| formula | symmetry | system | method | remark | result |
|---|---|---|---|---|---|
| yttrium orthosilicate (Y2SiO5) | C2/c | B at an interstitial site | an ML model of the study of a defect (r2SCAN, against HSE06's band edges) | further charges may be stable | defect's formation energy in mid-gap, under the growth that favours it 1.37 eV |
| molybdenum sulfide selenide (MoSeS) | P-6m2 | W atom occupying a Mo lattice site, in the growth that favours it most | ML-r2SCAN+rVV10 with HSE06 band edges | further charges may be stable | formation energy with Fermi level in mid gap -0.03 eV |